Neural-network predictions

rhombohedral CaYTi2NiTe11 (space group R-3) by ML-r²SCAN -> predicted bandgap energy 0.00 eV
Pt3Pd gate on amorphous ZrO2 by ML-r²SCAN (remark: a learned potential made the glass; this method failed a lab check) -> effective metal work function 5.08 eV